Surrogate-model predictions for materials that may not exist

At the ML-r2SCAN level, ordered ScGa0.5Al0.5O3 in P2_1/c shows an effective mass of a hole (m*h) of 2.39 m₀.